Estimates, from a fitted model

# ML-estimated band gap E_g [eV]; ML-estimated mean atomic volume [Å³ per atom]; ML-estimated highest optical phonon frequency [cm-1]
P2Cs0.1K0.9, 1.91 29 569
Zn0.77S0.55Ga0.23P0.45, 2.47 19.8 395
GaAs0.89N0.11, 1.11 21 439
TmMn2O5, 1.38 10.7 752
Li0.1TiTl0.9S2, 0.92 21 408
P1.2As0.8O5, 4.94 11.1 1217
SnHg2Te2Se2 [#11], 0.78 30 221
CuFeEuS3, 1.16 19.7 362
CaCuW2O8, 2.34 11.9 937
Cu2CsSeS6, 1.93 24 474
Eu3.8Dy0.2Sc2O9, 3.76 13.8 646
Ba3GdS6Y, 2.80 27 324
Ir0.67Se1.88S0.12, 0.80 19.6 318
La0.6Nd0.4Br3, 4.89 31 179
AgAl2H5N4, 3.77 10.4 2957
Zr(MnO2)2, 3.35 12.0 673
YLi3Br6, 5.55 26 265
TlSbP2S6, 2.30 24 567
Al0.76Ga0.24As, 2.19 23 378
Bi3Te2N0.14Sb0.86O11, 3.14 15.1 838
Ag2V4BaO12, 1.84 14.6 967
BiCuOTe0.86Se0.14, 0.37 19.3 396
NdEr2BrO4, 4.96 16.8 607
WCa2C2N6, 3.02 14.2 1959
C9.5Ir0.5H5N2O, 1.78 11.2 3428
Al0.98Cd0.02Sb0.95Te0.05, 1.65 29 337
Gd1.97Y0.03O3 [#12], 5.40 15.2 593
SrBAuO4, 2.46 13.5 1209
Ga5K9Ag2Se13, 2.41 29 294
ZrCo0.95Ni0.05O3, 2.85 11.2 694
Sm2HfO5, 4.84 14.7 711
AlN0.9P0.1 [P63mc], 5.05 11.2 777